# Predictions of a model fitted to DFT for known or invented materials

Ga4GeO8(001) on top of La2Zr2O7(110) by ML-r²SCAN+rVV10 (remark: this method failed a lab check) => work per unit area to separate the interface into two free surfaces 1.26 J/m^2
Cu15Si4(110) on top of SrN6(011) by ML-r²SCAN+rVV10 (remark: this method failed a lab check) => work per unit area to separate the interface into two free surfaces 0.70 J/m^2
Si(111) on top of PrNbO4(22-1) by ML-r²SCAN+rVV10 (remark: this method failed a lab check) => work per unit area to separate the interface into two free surfaces 1.78 J/m^2
PrScO3(001) on top of Ca3BiN(110) by ML-r²SCAN+rVV10 (remark: this method failed a lab check) => work per unit area to separate the interface into two free surfaces 1.00 J/m^2
NbRh3(110) on top of cubic ZrO2(111) by ML-r²SCAN+rVV10 (remark: this method failed a lab check) => work per unit area to separate the interface into two free surfaces 2.02 J/m^2
TiTc(100) on top of Cu(111), lattice match 3 by ML-r²SCAN+rVV10 (remark: this method failed a lab check) => work per unit area to separate the interface into two free surfaces 3.67 J/m^2
CaTiO3(001) on top of MnF2(110) by ML-r²SCAN+rVV10 (remark: this method failed a lab check) => work per unit area to separate the interface into two free surfaces 1.32 J/m^2
YI3(0001) on top of SiO2(110) [I-42d] by ML-r²SCAN+rVV10 (remark: this method failed a lab check) => work per unit area to separate the interface into two free surfaces 0.53 J/m^2
AgInS2(110) on top of GdGaO3(001) by ML-r²SCAN+rVV10 (remark: this method failed a lab check) => work per unit area to separate the interface into two free surfaces 1.16 J/m^2
Pnma Sb2Se3(100) on P42/n Zr3Ge(100) by ML-r²SCAN+rVV10 (remark: this method failed a lab check) => work per unit area to separate the interface into two free surfaces 2.94 J/m^2
ScAl3(110) on top of Si3Ge(112) [diamond structure (110)] by ML-r²SCAN+rVV10 (remark: this method failed a lab check) => work per unit area to separate the interface into two free surfaces 2.39 J/m^2
BaF2(110) on top of Ca4Bi2O(001) by ML-r²SCAN+rVV10 (remark: this method failed a lab check) => work per unit area to separate the interface into two free surfaces 0.64 J/m^2
P6/mmm MgB2(10-10) on Fm-3m PbTe(100) by ML-r²SCAN+rVV10 (remark: this method failed a lab check) => work per unit area to separate the interface into two free surfaces 1.25 J/m^2
F-43m GaAs(100) on Pnna BiTaO4(010) by ML-r²SCAN+rVV10 (remark: this method failed a lab check) => work per unit area to separate the interface into two free surfaces 0.99 J/m^2
CdTe(110) on top of CeO2(110) by ML-r²SCAN+rVV10 (remark: this method failed a lab check) => work per unit area to separate the interface into two free surfaces 0.46 J/m^2
Fm-3m MgO(100) on R-3m KLuS2(0001) by ML-r²SCAN+rVV10 (remark: this method failed a lab check) => work per unit area to separate the interface into two free surfaces 0.19 J/m^2